Estimated by a model fitted to DFT

Crystal, Space group, System, Functional, Remark, Result
4H-SiC, -, Si_C substitutional defect adjacent to an empty C lattice site, surrogate HSE06, shallow levels aren't counted, transition level above valence band (-1/-2) 2.74 eV
α-Al2O3, R-3c, C on Al's site next to Sb on Al's site, ML-HSE06, shallow levels aren't counted, ε(-1/-3) above the valence band maximum 5.87 eV
polar orthorhombic HfO2, -, Cd_Hf-Zr_Hf complex, ML-predicted HSE06, shallow levels aren't counted, E(-1/-2) − E_VBM 1.17 eV
monoclinic ZrO2, -, Zr at an interstitial site next to Sc at a site normally held by Zr, ML-estimated HSE06, shallow levels aren't counted, location of ε(-1/-2) above the valence band edge 5.18 eV
wurtzite GaN, P63mc, carbon replacing a gallium atom next to a F_i interstitial, ML-HSE06, shallow levels aren't counted, E(+2/+1) − E_VBM 0.46 eV
beta-Ga2O3, C2/m, interstitial Co next to interstitial Na, ML-predicted HSE06, shallow levels aren't counted, transition level above valence band (+3/+2) 2.15 eV